Approximate values from a learned model for known or invented materials:

[ML-r2SCAN+rVV10 shifted to the HSE06 gap] C₃₀H₃₆N₂O₂ [P-1, no. 2]: onset of direct absorption at 10 per μm = 3.33 eV
[ML-r2SCAN shifted to the HSE06 gap] CdTi(PO₄)₂ [C2/m, no. 12]: onset of direct absorption at 10 per μm = 4.61 eV
[ML-r2SCAN shifted to the HSE06 gap] KBe₂ReN₄ [Pmn2₁, no. 31]: onset of direct absorption at 10 per μm = 3.73 eV
[ML-r2SCAN+rVV10 shifted to the HSE06 gap] La2H2BrCl3 [P3m1]: onset of direct absorption at 10 per μm = 5.39 eV
[ML-r2SCAN+rVV10 shifted to the HSE06 gap] AuPrP2Se6 [P21/c]: onset of direct absorption at 10 per μm = 2.71 eV
[ML-r2SCAN shifted to the HSE06 gap] Ba₄N₂S [Cmcm, no. 63]: onset of direct absorption at 10 per μm = 2.22 eV
[ML-r2SCAN+rVV10 shifted to the HSE06 gap] Al₇RuSi₁₆O₄₂(O₂)₃ [P1, no. 1]: onset of direct absorption at 10 per μm = 5.02 eV
[ML-r2SCAN shifted to the HSE06 gap] CoSO₃ [R-3, no. 148]: onset of direct absorption at 10 per μm = 5.00 eV